Rough figures, taken from calculations and perturbed at random.

Turning to Cu as an interstitial at the interface of Si0.75Ge0.25 on Si(001) (1.69×10¹⁴ per cm²) (remark: the alloy is an ordered stand-in), the approximate r²SCAN segregation energy (from the interior of Si) amounts to -0.03 eV.
Within approximate r2SCAN+rVV10 with HSE06 band edges, the hole barrier from the lower sheet into the upper for PtTeSe on Bi2Te2Se (remark: this method failed a lab check: barrier for holes) comes to 0.24 eV.
Note on vacancy-mediated vanadium diffusion on the molybdenum sublattice in Mo: activation energy of diffusion with approximate r²SCAN is about 4.66 eV.
The approximate HSE functional places the migration barrier (in all three dimensions) for diffusion of the Sn_{Al}-Vac_{Al} complex in AlAs (charge state -2) at about 2.50 eV.
Here the segregation energy from the bulk for Se for Ge in plane 4 (site 3, with 1 Ge and 3 Si as neighbours) at a contact of amorphous Ti0.33(Si,Ge)0.67 on Si0.5Ge0.5, sample 4 is given by approximate HSE06 (VASP, unrelaxed, k points: 4) as about -0.63 eV.
Property: binding energy (positive if they attract) (Cl_O(+1) + Si_Zr(0) → Cl_O–Si_Zr(+1)); system: chlorine replacing oxygen next to silicon replacing zirconium in monoclinic ZrO2; approximate HSE value: 1.39 eV.
For the migration barrier (in all three dimensions) of Cu migration by the interstitial mechanism in LaAlO3 (R-3c, rhombohedral, charge +2, unpaired electrons: 1), approximate r²SCAN yields about 2.12 eV.
